ML-HSE06 hybrid DFT gives Zr3O4NF in Amm2 an estimated band gap of 3.79 eV.
ML-HSE06 hybrid DFT gives YbSc2ZrS6 in P4/nmm an estimated band gap of 0.33 eV.